Neural-network predictions for possibly hypothetical materials

ML-DFT-r2SCAN run on La2Au4Sb3In (P-4m2, no. 115) finished: plasma frequency = 3.24 eV
ML-r2SCAN+U run on LiTaMo2O6 (R3) finished: formation energy = -2.45 eV/atom
ML-DFT-r2SCAN run on Sn6PtBa2 (11-20) (P-3m1, no. 164) finished: adsorption energy of F by r2SCAN = -1.61 eV
ML-r2SCAN with HSE06 band edges run on InAlAs2(110)/PtZn interface (remark: this method failed a lab check) finished: electron barrier = 0.54 eV
ML-r2SCAN+rVV10 run on cubic Co2MnSi(110) deposited on rhombohedral InSe(0001) (remark: this method failed a lab check) finished: work of separation = 0.80 J/m²
ML-DFT-HSE06 run on Rb3TlPb8F20 (I4/mmm) finished: predicted band gap = 5.01 eV
ML-DFT-r2SCAN run on SnSrF6 (R-3m, no. 166), temperature: 300 K finished: isotopically pure lattice thermal conductivity = 1.38 W/(m K)
ML-r2SCAN+rVV10 with HSE06 band edges run on NaCl(001)/Cr(110) interface finished: electron barrier = 1.93 eV
ML-r2SCAN+rVV10 with HSE06 band edges run on film of cubic BaZrO3(100) on cubic SrSe(100) finished: valence offset (film less substrate) = -2.15 eV
ML-r2SCAN+rVV10 run on a-Se0.51Ga0.29Al0.2 (remark: a learned potential made the glass) finished: Young's modulus = 49.2 GPa
ML-r2SCAN on a learned potential's paths run on La2TiVS6 (P21/c), V migration by the interstitial mechanism, charge: 1, path: the easiest finished: migration barrier = 1.12 eV
ML-HSE06 with spin–orbit coupling run on junction between AlAs0.75Sb0.25 and AlAs0.6875P0.3125 on GaAs(110) (remark: this method failed a lab check) finished: electron barrier from the first layer into the second = 0.06 eV
ML-r2SCAN+rVV10 run on C11F8O4 (P-1) finished: shear modulus = 6.0 GPa
ML-DFT-r2SCAN run on Cr2Rb3Fr3O8 (I4/mmm, no. 139) finished: hole mass = 11.4 m_e
ML-r2SCAN+rVV10 run on Bi2PTe5 (I4/mmm, no. 139) finished: predicted band gap = 0.00 eV
ML-DFT-r2SCAN run on TiHgAg2S4 (I-42m, no. 121) finished: formation energy = -0.62 eV/atom